| Compound | Symmetry | Theory | Bulk modulus [GPa] |
|---|---|---|---|
| BiAg<sub>7</sub>S<sub>2</sub> | Pnma, No. 62 | ML-r2SCAN+rVV10 | 69 |
| CuCo<sub>4</sub>Sc<sub>5</sub> | P4/mmm, No. 123 | ML-r2SCAN | 97 |
| Li2Th2AsS | P42/mmc | ML-r2SCAN+rVV10 | 78 |
| YPdSi | P63/mmc | ML-r2SCAN | 111 |